Surrogate-model predictions

CrSBr (001) on a LaLuO3 (001) substrate
functional: surrogate r2SCAN+rVV10
work of separation: 0.37 J/m²

TiB2 (10-11) on a Ca2Ge (001) substrate
functional: surrogate r2SCAN+rVV10
remark: this method failed a lab check: work of separation
work of separation: 1.82 J/m²

Fd-3m NdMg2(111) on Fm-3m KCl(100)
functional: surrogate r2SCAN+rVV10
remark: this method failed a lab check: work of separation
work of separation: 0.36 J/m²

Zr3Al3C5 (0001) on a TiSi2 (111) [Fddd] substrate
functional: surrogate r2SCAN+rVV10
work of separation: 2.12 J/m²